However they are worded, all statements below give machine-learned estimates of the named method's results, not calculations or measurements. Some random noise has been added.

For zinc on a host lattice site at the Fe/Ge(110) interface (remark: an idealized interface), we find the surrogate r2SCAN meta-GGA interfacial dopant segregation energy to be -0.59 eV.
If you need the bulk-to-interface segregation energy for the indium-on-Si substitution at the junction of amorphous AlO1.29N0.14 and Si(001) (remark: an idealized interface; a learned potential made the glass), surrogate r2SCAN meta-GGA gives about -0.01 eV.
If you need the segregation energy (best interface site versus semiconductor bulk, negative values favour pile-up) for interstitial zinc at the interface between Pt (fcc) and Ge(001) (remark: an idealized interface), surrogate r2SCAN meta-GGA gives about -2.2 eV.
When antimony on a host lattice site at the CoSi2 (fluorite type)/Si(110) interface (remark: an idealized interface) is treated with surrogate r2SCAN meta-GGA, the segregation energy (energy change on moving the dopant from inside the semiconductor to its most stable interface site) is -0.9 eV.
For Co on Ge(110) with a substitutional antimony atom at the interface (remark: an idealized interface), the surrogate r2SCAN meta-GGA interfacial segregation energy (energy at the preferred interface site, taking the semiconductor interior as zero) is -1.4 eV.
Note on sulfur on the Si sublattice at the Si(111) face beneath a layer of Er (remark: an idealized interface): best-site segregation energy (interface minus semiconductor interior) with surrogate r2SCAN meta-GGA is -2.42 eV.
In the case of an extra cobalt atom between lattice sites at the boundary between Si(001) and a film of HfN (remark: an idealized interface), the segregation energy (best interface site versus semiconductor bulk, negative values favour pile-up) from surrogate r2SCAN meta-GGA is -1.7 eV.
Estimated energy of segregation (dopant at the optimal interface site minus dopant in the semiconductor) for the hafnium interstitial at the plane of contact between amorphous HfTiO4 and Si(001) (remark: an idealized interface; a learned potential made the glass) (surrogate r2SCAN meta-GGA): -3.1 eV.
Using surrogate r2SCAN meta-GGA, we find that the interface segregation energy (lowest-energy interface site minus semiconductor bulk site) for the HfN/Si(111) heterointerface hosting an interstitial gold atom (remark: an idealized interface) is -2.7 eV.
In the surrogate r2SCAN meta-GGA description of a single aluminum atom replacing Si at the buried interface of ScNiSi-covered Si(001) (remark: an idealized interface), the dopant segregation energy (best interface site relative to the semiconductor interior, negative if the interface is preferred) is about -1.1 eV.
Going by surrogate r2SCAN meta-GGA, the segregation energy (energy change on moving the dopant from inside the semiconductor to its most stable interface site) for one lithium atom in an interstitial position sitting between the Zr2Si (relaxed from COD 2310931) film and the Si(111) surface (remark: an idealized interface) should be -0.05 eV.
The surrogate r2SCAN meta-GGA value of the dopant segregation energy (positive if the dopant prefers the semiconductor interior to every interface site) for phosphorus at a site normally held by Si at the Si(001) face beneath a layer of TaRh3 (relaxed from COD 1537859) (remark: an idealized interface) is -1.04 eV.
As for a single platinum interstitial in the interfacial region of ScGa (relaxed from COD 2310243)/SiGe(110) (remark: an idealized interface), the segregation energy (best interface site versus semiconductor bulk, negative values favour pile-up) with surrogate r2SCAN meta-GGA comes out at -2.81 eV.
We consider sulfur at an interstitial site located at the Si(110)/HfRu boundary (remark: an idealized interface), for which the surrogate r2SCAN meta-GGA segregation energy (energy change on moving the dopant from inside the semiconductor to its most stable interface site) is about -3.3 eV.
Here the interface segregation energy for the H_i defect at the junction of Tl (hcp) and SiGe(001) (remark: an idealized interface) is given by surrogate r2SCAN meta-GGA as -0.77 eV.
Surrogate r2SCAN meta-GGA segregation energy (minimum dopant energy over interface sites minus its energy within the semiconductor) for an interface between GdSi (FeB type) and Si(110) containing niobium at an interstitial site (remark: an idealized interface): -2.2 eV.
When hafnium at an interstitial site at an interface site in the ScSn2/Si(110) stack (remark: an idealized interface) is treated with surrogate r2SCAN meta-GGA, the interfacial dopant segregation energy is about -2.0 eV.
